Calculated results with some random noise added

{"compound": "monoclinic HfO2", "system": "Y occupying one Hf site as a nearest neighbour of a single La atom replacing Hf", "method": "approximate HSE06", "fixed-charge binding energy for La_Hf(-1) + Y_Hf(-1) → La_Hf–Y_Hf(-2) [eV]": -0.02}
{"compound": "GaN", "space_group": "P63mc", "system": "migration of interstitial zinc, wurtzite, charge +2", "method": "approximate r2SCAN", "migration barrier (within the (0 0 1) plane) [eV]": 0.88}
{"compound": "Al2O3", "space_group": "R-3c", "system": "vacancy-mediated gallium diffusion, corundum, on Al's site, paired with a vacancy of Al, charge -3", "method": "approximate r2SCAN", "migration barrier (in all three dimensions) [eV]": 2.32}